Q: What does ML-r²SCAN+rVV10 give for LaZn(111) (Pm-3m) on a Ge(111) (Fd-3m) substrate (remark: this method failed a lab check)?
A: The work of interfacial separation is 2.56 J m-2.

Task: estimate the ML-r²SCAN+rVV10 result for amorphous As40Ge17Si24Te19 (remark: a learned potential made the glass).
Answer: density (d) 4.57 g/cm^3